Estimated by a model fitted to DFT

estimated r²SCAN+rVV10 gives Cmcm AgCuS(001) on P-3m1 BaMg2As2(0001) a separation work of 1.17 J/m².

estimated r²SCAN+rVV10 gives F-43m CuBr(100) on P-43m Cu3TaSe4(100) a separation work of 0.74 J/m².

estimated r²SCAN+rVV10 gives P4/nmm Ba2OTe(001) on R-3c GaF3(01-12) a separation work of 0.5 J/m².

estimated r²SCAN+rVV10 predicts that the TiRu(110) [Pm-3m]/MgCu2(111) [Fd-3m] interface has a separation work of 3.7 J/m².

estimated r²SCAN+rVV10 gives the CaAg(111) [Cmcm]/YAg(110) [Pm-3m] interface a separation work of 1.6 J/m².

estimated r²SCAN+rVV10 gives Au(001) on HfSi2(111) (C49 structure) (remark: this method has passed no lab check, and failed one on pairs that react) an ideal work of separation (W_sep) of 2.44 J/m².

estimated r²SCAN+rVV10 gives the MnIr(112) [P4/mmm]/Zr2Ni(101) [I4/mcm] interface a separation work of 4.35 J/m².

estimated r²SCAN+rVV10 gives the ThNi2(10-10) [P6/mmm]/TiNiSn(110) [F-43m] interface (remark: this method failed a lab check: work of separation) a separation work of 3.74 J/m².